Estimates from a network trained on simulations (not calculations)

Ta5As4 on GaP(001) / ML-r2SCAN meta-GGA / interface energy per unit area 1.07 J/m2
LaZn5 on Si(110), with interfacial Be / ML-r2SCAN meta-GGA / interface energy per unit area 0.78 J/m2